Machine-learning estimates, not calculations

Calculations on YZn(110) [Pm$\bar{3}$m]/BaTiO$_3$(110) [P4mm] with ML-r2SCAN+rVV10 (remark: this method failed a lab check: work of separation) yield a work of separation of 1.85 J/m2.
Calculations on YIr$_2$(110) [Fd$\bar{3}$m]/Ir$_2$Si(010) [Pnma] with ML-r2SCAN+rVV10 yield a work of separation of 4.65 J/m2.
With ML-r2SCAN+rVV10, we obtain for Pb(001) on top of Ta-terminated CuAl2-structured Ta$_2$B(001) (remark: this method has passed no lab check, and failed one on pairs that react) a work of separation of 2.44 J/m2.
With ML-r2SCAN+rVV10, we obtain for Pm-3m CuAu3(110) on P63/mmc Pm(0001) a work of separation of 3.29 J/m2.
Calculations on Pm-3m RuAl(110) on P4/mmm MnAl(201) with ML-r2SCAN+rVV10 yield a work of separation of 3.51 J/m2.
With ML-r2SCAN+rVV10, we obtain for Na$_3$Sb(0001) [P6$_3$/mmc]/ScAuSn(100) [F$\bar{4}$3m] a work of separation of 1 J/m2.
Calculations on Pmn21 Cu2CdSiS4(110) on Pnma Mg2SiO4(100) with ML-r2SCAN+rVV10 yield a work of separation of 0.84 J/m2.
Calculations on Pm-3m VIr3(100) on I4/mmm Sr3Ti2O7(001) with ML-r2SCAN+rVV10 (remark: this method failed a lab check: work of separation) yield a work of separation of 2.21 J/m2.
With ML-r2SCAN+rVV10, we obtain for NbRu(101) [P4/mmm]/La(0001) [P6$_3$/mmc] a work of separation of 3.09 J/m2.
Calculations on P-6m2 NbN(10-12) on P63/mmc SrAgP(10-12) with ML-r2SCAN+rVV10 (remark: this method failed a lab check: work of separation) yield a work of separation of 2.69 J/m2.
Calculations on Bi$_3$Se$_4$(0001) [R$\bar{3}$m]/GaP(111)B [F$\bar{4}$3m] with ML-r2SCAN+rVV10 (remark: this method failed a lab check: work of separation) yield a work of separation of 0.54 J/m2.
With ML-r2SCAN+rVV10, we obtain for I-42d MgGeP2(100) on Cmcm Ta3N5(110) a work of separation of 1.12 J/m2.
With ML-r2SCAN+rVV10, we obtain for TiSe$_2$(0001) [P$\bar{3}$m1]/LaCuO$_2$(11$\bar{2}$0) [R$\bar{3}$m] (remark: this method failed a lab check: work of separation) a work of separation of 0.52 J/m2.
Calculations on I4/mcm Ni2B(101) on Pnnm CuSe2(001) with ML-r2SCAN+rVV10 yield a work of separation of 2.41 J/m2.
Calculations on AgMg(110) on top of delafossite-structured PtCoO$_2$(11$\bar{2}$0) with ML-r2SCAN+rVV10 (remark: this method has passed no lab check, and failed one on pairs that react) yield a work of separation of 2.67 J/m2.
Calculations on La$_2$O$_3$(0001) [P$\bar{3}$m1]/KErS$_2$(0001) [R$\bar{3}$m] with ML-r2SCAN+rVV10 yield a work of separation of 0.28 J/m2.
With ML-r2SCAN+rVV10, we obtain for ScPd$_3$(110) [Pm$\bar{3}$m]/V$_3$Sb(110) [Pm$\bar{3}$n] a work of separation of 4.83 J/m2.
Calculations on Au(110) [Fm$\bar{3}$m]/Y$_5$Si$_3$(0001) [P6$_3$/mcm] with ML-r2SCAN+rVV10 yield a work of separation of 3.76 J/m2.
Calculations on Cu(110) [Fm$\bar{3}$m]/ZrSi(111) [Cmcm] with ML-r2SCAN+rVV10 yield a work of separation of 2.86 J/m2.
With ML-r2SCAN+rVV10, we obtain for Pd(111) [Fm$\bar{3}$m]/CdTe(111)A [F$\bar{4}$3m] (remark: this method failed a lab check: work of separation) a work of separation of 1.5 J/m2.
Calculations on Ta$_2$Se$_3$(10$\bar{1}$) [P2$_1$/m]/Co$_2$AlSi$_2$(0001) [P$\bar{3}$m1] with ML-r2SCAN+rVV10 yield a work of separation of 0.57 J/m2.
With ML-r2SCAN+rVV10, we obtain for P4/mmm PdHg(101) on I4/mmm TaNi2(001) a work of separation of 3.18 J/m2.
With ML-r2SCAN+rVV10, we obtain for Al(001) on top of Mo-terminated A15-structured Mo$_3$Si(110) (remark: this method has passed no lab check, and failed one on pairs that react) a work of separation of 4.43 J/m2.
With ML-r2SCAN+rVV10, we obtain for I4/mmm In(110) on I-43d Y2C3(110) a work of separation of 1.77 J/m2.